Machine-learning estimates, not calculations

Formula, Functional, Remark, Result
P3121 BaZnO2(01-12) on I4/mmm Ba2SnO4(001), surrogate r2SCAN+rVV10, -, interface separation energy 0.7 J m-2
Cu(111)/N-terminated antiperovskite-structured Ti3AlN(001), surrogate r2SCAN+rVV10, "this method has passed no lab check, and failed one on pairs that react", work of interfacial separation per unit area 2.57 J m-2
Mg(0001) [P63/mmc]/AgGaSe2(110) [I-42d], surrogate r2SCAN+rVV10, this method failed a lab check: work of separation, interface separation energy 0.92 J m-2
V2AlC(0001) [P63/mmc]/NdMg2(111) [Fd-3m], surrogate r2SCAN+rVV10, -, interface separation energy 2.98 J m-2